Note: every value here is a machine-learned estimate of the named method's result; none was calculated or measured. Some random noise has been added.

[ML-estimated HSE06] The defect binding energy (pair and separate parts all uncharged, positive means bound) for a defect pair in 1L-MoS<sub>2</sub> with an adsorbed chlorine atom next to an added carbon atom on top of the layer is 0.65 eV.
With the ML-estimated HSE06 functional, the binding energy of the complex for neutral pair from neutral constituents (positive = bound) for a vacancy of B next to vanadium on B's site in BN (F-43m) works out to 5.5 eV.
The ML-estimated HSE06 prediction for the binding energy of the complex (> 0 is attractive) for neutral pair from neutral constituents of a Zn interstitial complexed with substitutional Cu (Zn_i–Cu_C) in cubic diamond (carbon) is 5.5 eV.
The short answer is that the ML-estimated HSE06 binding energy of the complex (neutral pair from neutral constituents, > 0 is attractive) for the B_{i}-Au_{Al} associate in B3 AlAs is 3.64 eV.
The short answer is that the ML-estimated HSE06 pair binding energy (neutral defects, isolated defects minus complex) for a hafnium–titanium defect pair (Hf_i–Ti_Ge) in quartz-type GeO2 is 0.2 eV.
For a pair made of an iron interstitial defect and rhenium replacing silicon in 4H-silicon carbide (#186), we find the ML-estimated HSE06 complex binding energy (neutral defects, positive means attraction) to be 3.3 eV.
Evaluating the pair binding energy for neutral defects (positive = bound) for the Au-Zr pair (Au_In–Zr_In) in CuAu-type In0.5Ga0.5As (alloy in an ordered configuration) with ML-estimated HSE06 gives 0.6 eV.
Evaluating the association energy (energy cost of separating the pair) for neutral defects for a complex of vanadium at the gallium position and a phosphorus vacancy in gallium monophosphide with ML-estimated HSE06 gives 1.4 eV.
The binding energy Eb (energy released on pairing) for neutral defects that ML-estimated HSE06 assigns to Te on O's site next to interstitial N in monoclinic ZrO2 (P21/c) is 2.3 eV.
